Output of a DFT surrogate for materials that may not exist (not calculations).

We ran ML-r2SCAN+rVV10 on amorphous hafnium lanthanum oxynitride (La/(Hf+La) = 0.07, N/(N+O) = 0.05) (remark: a learned potential made the glass) and found that its energy of formation ΔE_f is -3.64 eV atom⁻¹.
When a-(HfO$_{2}$)$_{0.704}$(La$_{2}$O$_{3}$)$_{0.117}$(BaO)$_{0.179}$ is calculated with ML-r2SCAN+rVV10 (remark: a learned potential made the glass), the energy of formation ΔE_f is -3.68 eV atom⁻¹.
When amorphous Si₀.₅₈C₀.₁₉H₀.₁₆O₀.₀₇ (2.380 g/cm3) is calculated with ML-r2SCAN+rVV10 (remark: a learned potential made the glass), the energy of formation ΔE_f is -0.13 eV atom⁻¹.
We ran ML-r2SCAN+rVV10 on amorphous Te₀.₄₉Se₀.₄₆Al₀.₀₅ (remark: a learned potential made the glass) and found that its energy of formation ΔE_f is 0.02 eV atom⁻¹.